Within ML-r2SCAN meta-GGA, orthorhombic Li5Sn4 (space group C2221, #20) is found to have a resistivity ρ at 300 K of 41 uOhm cm.
Within ML-DFT (PBEsol), tetragonal La3Mn2N4P (space group P4/mmm, #123) is found to have a resistivity ρ at 300 K of 96 uOhm cm.